1. ZrO2 covered by crystalline ReNi, with 4.5 O/nm² at the interface: ML-r2SCAN (remark: a learned potential made the glass; this method failed a lab check) effective metal work function 4.74 eV
2. amorphous Sb27Ge8Te65: ML-r2SCAN with HSE06's shift (remark: a learned potential made the glass; this method failed a lab check) estimated Tauc gap 0.60 eV
3. GaN channel with an Y0.9B0.1O0.6N0.6 dielectric: ML-r2SCAN with hybrid band edges (remark: a learned potential made the glass; this method failed a lab check) conduction-band offset (Y0.9B0.1O0.6N0.6 minus GaN) 0.65 eV
4. amorphous Hf-Si-Ta-O (cation ratio Hf:Si:Ta = 67:20:13): ML-r2SCAN+rVV10 (remark: a learned potential made the glass) Young's modulus (Y) 120 GPa